Machine-learning estimates for known or invented materials (not calculations):

With ML-r2SCAN+rVV10 with HSE06 band edges, we obtain for the interface between Au(001) and Ta3N5(110) a φ_Bn of 0.60 eV.

With ML-r2SCAN+rVV10 with HSE06 band edges, we obtain for the interface between TiN(001) and K-terminated KMgF3(001) a φ_Bn of 3.04 eV.

With ML-r2SCAN+rVV10 with HSE06 band edges, we obtain for the interface between TiAl(101) and Ta2O5(111) a φ_Bn of 0.59 eV.

With ML-r2SCAN+rVV10 with HSE06 band edges, we obtain for Rh(111) on ZrO2(100) (polar orthorhombic hafnia structure) a φ_Bn of 1.97 eV.